Surrogate-model predictions

1. Pd(111) [Fm-3m]/SrCu2O2(100) [I41/amd] interface: ML-estimated r2SCAN+rVV10 (remark: this method failed a lab check: work of separation) interfacial work of separation 1.76 J/m²